1. Ni₂O₄Ti (space group I4₁/amd, No. 141), at 300 K: ML-r²SCAN+U phonon thermal conductivity κph in grains of size 100 nm 9.3 W/m-K
2. Cs₂F₁₂Hf₃O (space group R-3m, No. 166), at 300 K: ML-r2SCAN phonon thermal conductivity κph in grains of size 100 nm 1.08 W/m-K
3. K₄P₂PbS₈ (space group Ibam, No. 72), at 300 K: ML-r²SCAN+rVV10 phonon thermal conductivity κph in grains of size 100 nm 0.46 W/m-K
4. BaN₂Zr (space group R-3m, No. 166), at 300 K: ML-r2SCAN phonon thermal conductivity κph in grains of size 100 nm 3.08 W/m-K
5. Cu₂GeMgSe₃Te (space group Cm, No. 8), at 300 K: ML-r²SCAN+rVV10 phonon thermal conductivity κph in grains of size 100 nm 2.36 W/m-K
6. CK₂N₂ (space group C2/m, No. 12), at 300 K: ML-r2SCAN phonon thermal conductivity κph in grains of size 100 nm 2.06 W/m-K
7. La3Cr2Se5Br5 (space group Pnma), at 300 K: ML-r²SCAN+rVV10 phonon thermal conductivity κph in grains of size 100 nm 0.82 W/m-K
8. AlSe₄YZn (space group Imma, No. 74), at 300 K: ML-r2SCAN phonon thermal conductivity κph in grains of size 100 nm 2.09 W/m-K
9. IrTe6H3 (space group R-3c), at 300 K: ML-r²SCAN+rVV10 phonon thermal conductivity κph in grains of size 100 nm 1.54 W/m-K
10. HHfO₈PSr₄ (space group C2/c, No. 15), at 300 K: ML-r2SCAN phonon thermal conductivity κph in grains of size 100 nm 1.70 W/m-K
11. Cu₂K₄S₈TaV (space group Fddd, No. 70), at 300 K: ML-r²SCAN+rVV10 phonon thermal conductivity κph in grains of size 100 nm 0.60 W/m-K
12. O₁₃Rb₂Ti₆ (space group C2/m, No. 12), at 300 K: ML-r2SCAN phonon thermal conductivity κph in grains of size 100 nm 3.05 W/m-K
13. AsCa₄OSb (space group I4mm, No. 107), at 300 K: ML-r2SCAN phonon thermal conductivity κph in grains of size 100 nm 2.24 W/m-K
14. Cd₂Cu₂O₅Ti (space group C2/m, No. 12), at 300 K: ML-r2SCAN phonon thermal conductivity κph in grains of size 100 nm 2.81 W/m-K
15. Dy₂HfS₅ (space group Pnma, No. 62), at 300 K: ML-r²SCAN+rVV10 phonon thermal conductivity κph in grains of size 100 nm 2.13 W/m-K
16. SnSr2Mn2Si4O14 (space group C2), at 300 K: ML-r²SCAN+U phonon thermal conductivity κph in grains of size 100 nm 2.23 W/m-K
17. CsAgUS3 (space group P21), at 300 K: ML-r²SCAN+rVV10 phonon thermal conductivity κph in grains of size 100 nm 0.94 W/m-K
18. Ba₂O₆PuRb (space group P2₁/c, No. 14), at 300 K: ML-r²SCAN+U phonon thermal conductivity κph in grains of size 100 nm 1.01 W/m-K
19. CdLi₁₀O₉Sr₃ (space group P-1, No. 2), at 300 K: ML-r2SCAN phonon thermal conductivity κph in grains of size 100 nm 2.03 W/m-K
20. MgO₆RhSr₂ (space group P2₁/c, No. 14), at 300 K: ML-r2SCAN phonon thermal conductivity κph in grains of size 100 nm 2.36 W/m-K
21. RaBe3GaSiP3N2 (space group C2), at 300 K: ML-r2SCAN phonon thermal conductivity κph in grains of size 100 nm 5.3 W/m-K
22. HgNaSe₃Y (space group Cmcm, No. 63), at 300 K: ML-r²SCAN+rVV10 phonon thermal conductivity κph in grains of size 100 nm 0.69 W/m-K
23. BaPd2Mn2Si4O14 (space group C2), at 300 K: ML-r²SCAN+U phonon thermal conductivity κph in grains of size 100 nm 2.05 W/m-K
24. AgBSe₂ (space group R3c, No. 161), at 300 K: ML-r2SCAN phonon thermal conductivity κph in grains of size 100 nm 0.351 W/m-K